Machine-learning estimates, not calculations

compound	space group	case	functional	remark	result
BN (boron nitride)	F-43m	vanadium at an interstitial site next to an iron dopant on a boron site	estimated HSE06 hybrid DFT	-	E_bind ((Fe_B-vanadium_i) (q = -2) from Fe_B (q = -1) + vanadium_i (q = -1), energy cost of separating the pair) 1.84 eV
SiC	-	interstitial Mo in charge state +4, 4H	estimated r2SCAN	-	migration enthalpy 2.69 eV
monoclinic ZrO2	-	substitutional P on the Zr site immediately neighbouring the In_Zr substitutional defect	ML-estimated HSE06	-	binding energy (attraction positive) for In_Zr(-1) + P_Zr(-1) → In_Zr–P_Zr(-2) 0.07 eV
AlAs	-	Nb_Al–V_Al complex, q = -2, zinc-blende	ML-r2SCAN	-	activation energy for migration 2.05 eV
HfZrO4	Pc	Y substituting for Hf in the first coordination shell of one P atom in place of a host Zr atom, an ordered alloy	estimated HSE06	shallow levels aren't counted	position of the 0/-2 level above the VBM 4.51 eV
rhombohedral LaAlO3	-	Hf_La-In_Al complex	ML-estimated HSE06	-	binding energy for E_F pinned at the valence band's top 0.15 eV
In0.5Ga0.5As, with In and Ga in alternate (001) planes (the real alloy is mostly random)	-	one Cl atom in an interstitial position directly beside Na substituting for Ga	ML-HSE06	-	binding energy of the neutral pair 1.43 eV
wurtzite BeO	-	interstitially diffusing Cu, q = +2	ML-estimated r2SCAN	-	migration barrier 0.93 eV